{"formula": "CaY2SiAg3Rh", "sg": "Cmcm, #63", "xc": "ML-r2SCAN", "lowest unscreened intraband plasma energy over electric-field directions [eV]": 2.44}
{"formula": "LaGa4Ge7BiO24", "sg": "P-62m, #189", "xc": "ML-r²SCAN shifted to the HSE06 gap", "index of refraction at 589 nm": 1.91}
{"formula": "TlGa(BO3)2", "sg": "R-3, #148", "xc": "ML-r²SCAN shifted to the HSE06 gap", "RI at 589 nm (along c)": 1.88}
{"formula": "Ca3RuGa3Si2", "sg": "P-62m, #189", "xc": "ML-r2SCAN", "imaginary dielectric function ε_2 (interband only) at 1.5 eV": 19.6}
{"formula": "FeScGaO4", "sg": "C2/m, #12", "xc": "ML-r²SCAN+U", "largest local spin moment inside an integration sphere [μB]": 3.40}
{"formula": "Si2S3", "sg": "P-31m, #162", "case": "at 300 K", "xc": "ML-r²SCAN+rVV10", "thermal-conductivity-weighted median phonon group velocity [km/s]": 3.48}
{"formula": "Sr3InGaGe2", "sg": "Imm2, #44", "xc": "ML-r2SCAN", "Drude plasma energy (maximum over directions) [eV]": 3.21}
{"formula": "BrTaTeO6", "sg": "Imma, #74", "xc": "ML-r2SCAN", "Young's modulus [GPa]": 153}
{"formula": "Gd2Si7Ni12Ge4Sb", "sg": "Cm", "xc": "ML-r2SCAN", "volume-specific absorption cross-section σ_abs/V of a small sphere in H₂O (400–700 nm) [μm²/μm³]": 13.6}
{"formula": "KFeAs", "sg": "Ibam", "xc": "ML-r2SCAN", "electron effective mass along [001] [m_e]": 1.45}
{"formula": "SrNiIrN2", "sg": "I-4m2, #119", "xc": "ML-r2SCAN", "CIELAB lightness": 69.7}
{"formula": "MnVFe2Cu2Pd", "sg": "Cmm2, #35", "xc": "ML-r2SCAN", "wavelength at the reflectance minimum [nm]": 504}